Estimates, from a fitted model

At room temperature the ML-estimated Debye temperature Θ_D of Bi₃Ca₅ is approximately 185 K.
Update: ZrAgRbTe₃ ML-estimated Debye temperature is 130 kelvins.
The ML-estimated Debye temperature of Ce₃PrIr₈P₈ is close to 300 kelvin.
Hint: K₂.₂₅Rb₀.₇₅Bi₂Br₉ has an ML-estimated Debye temperature of 133 K.
In Cr3.4Pt0.6, ML-estimated Debye temperature is 440 kelvin.